ML-r²SCAN+U predicts that AlMoF₂O₆ (space group R3̄) has a modulus of rigidity of 81 GPa.
ML-r2SCAN meta-GGA predicts that MgIn2Se4 (space group I-4) has a modulus of rigidity of 16 GPa.
ML-r²SCAN+U gives GaIn₂FeO₆ (space group Pmma) a modulus of rigidity of 77 GPa.
ML-r2SCAN meta-GGA predicts that In₂Ba₃As₄ (space group C2/c) has a modulus of rigidity of 20 GPa.
ML-r2SCAN meta-GGA predicts that Ta3V3C (space group Fd-3m) has a modulus of rigidity of 98 GPa.
ML-r2SCAN meta-GGA predicts that AgPd₄Si (space group Pmc2₁) has a modulus of rigidity of 42 GPa.
ML-r²SCAN+rVV10 predicts that TiBa₇Ge₁₅ (space group P3̄m1) has a modulus of rigidity of 31 GPa.
ML-r²SCAN+rVV10 predicts that ReTlK₃O₃F₃ (space group I4mm) has a modulus of rigidity of 22 GPa.
ML-r2SCAN meta-GGA gives Zn₇Zr₄P₆ (space group P3̄m1) a modulus of rigidity of 51 GPa.
ML-r2SCAN meta-GGA predicts that CoRh3Ga2 (space group P4/mmm) has a modulus of rigidity of 90 GPa.
ML-GGA-PBEsol predicts that MgCo4H5 (space group I4/m) has a modulus of rigidity of 100 GPa.
ML-r2SCAN meta-GGA gives NdZn11 (space group Pm-3m) a modulus of rigidity of 59 GPa.